ML-r2SCAN+rVV10 predicts that a-Zr33Si20Te20Se27 (at.%) (remark: a learned potential made the glass) has an average coordination number Z of 6.
ML-r2SCAN+rVV10 predicts that a-K35P42S23 (at.%) (remark: a learned potential made the glass) has an average coordination number Z of 5.
ML-DFT (r2SCAN) predicts that a-Ta33Cu27N40 (at.%) (remark: a learned potential made the glass) has an average coordination number Z of 8.
ML-DFT (r2SCAN) predicts that amorphous Fe63Y19Co18 (remark: a learned potential made the glass) has an average coordination number Z of 12.
ML-DFT (r2SCAN) gives amorphous Co62Ti30W8 (remark: a learned potential made the glass) an average coordination number Z of 13.
ML-DFT (r2SCAN) predicts that Fe69Al16Co15 amorphous alloy (at.%) (remark: a learned potential made the glass) has an average coordination number Z of 13.
ML-DFT (r2SCAN) gives Zr56Ca19Ni15B10 amorphous alloy (at.%) (remark: a learned potential made the glass) an average coordination number Z of 12.
ML-r2SCAN+rVV10 predicts that a-Ta41Al19Te40 (at.%) (remark: a learned potential made the glass) has an average coordination number Z of 7.
ML-DFT (r2SCAN) gives amorphous Ta55Zr32N13 (remark: a learned potential made the glass) an average coordination number Z of 12.
ML-DFT (r2SCAN) gives Ni51Ta28Al11Zr10 amorphous alloy (at.%) (remark: a learned potential made the glass) an average coordination number Z of 12.
ML-r2SCAN+rVV10 predicts that amorphous Si8Ge8Se60Te24 (remark: a learned potential made the glass) has an average coordination number Z of 2.
ML-DFT (r2SCAN) predicts that amorphous Zr59P20B21 (remark: a learned potential made the glass) has an average coordination number Z of 11.